Estimates for ideal, clean interfaces

Compound & Theory & Ideal work of separation (W$_{sep}$) [J m⁻²] \\
\hline
film of Zr$_{2}$InN(0001) on MoSi$_{2}$(001) & ML-predicted r2SCAN+rVV10 & 4.4 \\